| Compound | Symmetry | Functional | Conduction-band effective mass [m_e] |
|---|---|---|---|
| orthorhombic Nd₄Mn₆B₂O₂₁ | Cmc2₁, No. 36 | ML-r²SCAN+U | 2.28 |
| hexagonal rubidium silver gold sulfide Rb₈Ag₉Au₃S₁₀ | P6₃, No. 173 | ML-r²SCAN+rVV10 | 0.49 |
| monoclinic Mg₉Al₃Ga₃Se₈S₁₀ | C2, No. 5 | ML-r²SCAN+rVV10 | 0.30 |
| monoclinic hafnium zinc tungsten oxide HfZn₂WO₆ | P2₁/m, No. 11 | ML-HSE06 with spin-orbit coupling where it matters, over all directions | 1.16 |
| orthorhombic strontium lead gallium oxide SrPbGa₄O₈ | Imm2, No. 44 | ML-r²SCAN | 1.15 |
| LiAlGeS4 | I-4 | ML-r²SCAN+rVV10 | 1.02 |
| CeGdCu2O2S2 | P4mm | ML-r²SCAN | 0.90 |
| monoclinic C₁₃H₁₁N₃O₃ | Pc, No. 7 | ML-r²SCAN+rVV10 | 7.3 |
| monoclinic Zr₄O₅N₂ | C2/m, No. 12 | ML-r²SCAN+rVV10 | 1.20 |
| tetragonal Be₂Co₄Pt₄S₅O₅ | P4₂/m, No. 84 | ML-r²SCAN | 1.57 |
| tetragonal sodium lanthanum sulfide | I4̄2d, No. 122 | ML-r²SCAN | 0.97 |
| rhombohedral KNF₆ | R3̄m, No. 166 | ML-r²SCAN | 1.64 |
| Si7H10FN3O3S | P-1 | ML-r²SCAN+rVV10 | 1.25 |
| rhombohedral Sr₃N₂H₄ | R3̄m, No. 166 | ML-r²SCAN+rVV10 | 0.80 |
| orthorhombic strontium ruthenium sulfide SrRuS₃ | C222₁, No. 20 | ML-r²SCAN | 1.58 |
| monoclinic Sc₂Bi₄Te₈Se | C2/m, No. 12 | ML-r²SCAN+rVV10 | 0.47 |
| monoclinic NaEr(AsO₄)F | C2/m, No. 12 | ML-r²SCAN | 0.51 |
| Ba2TaMoO6 | Fm-3m | ML-r²SCAN | 0.65 |
| orthorhombic Ca₉ErAu₆Cl₃O₂₄ | Pnnm, No. 58 | ML-r²SCAN | 2.00 |
| monoclinic cesium magnesium bismuth sulfide Cs₅Mg₄Bi₃S₁₂ | P2₁/m, No. 11 | ML-r²SCAN+rVV10 | 1.42 |
| orthorhombic Ba₂HfSeTe₃ | Immm, No. 71 | ML-r²SCAN+rVV10 | 0.256 |
| orthorhombic calcium gallium antimonide Ca₃GaSb₃ | Cmce, No. 64 | ML-r²SCAN+rVV10 | 0.38 |
| orthorhombic TiH₆C₈N₂O₂ | Pmn2₁, No. 31 | ML-r²SCAN+rVV10 | 4.1 |
| orthorhombic H₂₇C₂₈NCl₃O₆ | Aem2, No. 39 | ML-r²SCAN+rVV10 | 9.4 |